Surrogate-model predictions for known or invented materials (not calculations)

When two-layer AlGeSe3 is calculated with ML-r²SCAN+rVV10 (remark: this method failed a lab check), the work of separation is 0.249 J/m². When two-layer Li2SeO3 is calculated with ML-r²SCAN+rVV10 (remark: this method failed a lab check), the work of separation is 0.254 J/m². We ran ML-r²SCAN+rVV10 on BL Hg3Ge2O5(OH)4 (SG #185) (remark: this method failed a lab check) and found that its work of separation is 0.442 J/m². When two-layer SAs is calculated with ML-r²SCAN+rVV10 (remark: this method failed a lab check), the work of separation is 0.279 J/m².